Machine-learning estimates, not calculations

Q: What does ML-predicted r2SCAN+rVV10 give for Pm3̄m KZnF₃(100) on a Pnma SrZrO₃(101) substrate?
A: The work of separation is 2.35 J/m².

Q: What does ML-predicted r2SCAN+rVV10 give for Fm3̄m HoS(100) on a P6/mmm YB₂(112̄0) substrate?
A: The work of separation is 1.81 J/m².

Q: What does ML-predicted r2SCAN+rVV10 give for the interface between Pt₃Sn(111) and Sn-terminated orthorhombic perovskite-type SrSnO₃(010) (remark: this method failed a lab check: a work of adhesion's change between two substrates)?
A: The work of separation is 1.71 J/m².

Task: estimate the ML-predicted r2SCAN+rVV10 result for Cmcm ScGe₂(021) on a F4̄3m ZnTe(110) substrate (remark: this method failed a lab check: work of separation).
Answer: work of separation 0.78 J/m²